Calculated results with some random noise added

At the approximate HSE06 level, the nearest-neighbour pair of substitutional Y on the Hf site and the Ti_Hf substitutional defect in monoclinic HfO2 (P21/c) shows an energy lowering upon pairing, Ti_Hf(-2) + Y_Hf(-1) → Ti_Hf–Y_Hf(-3) of -0.55 eV.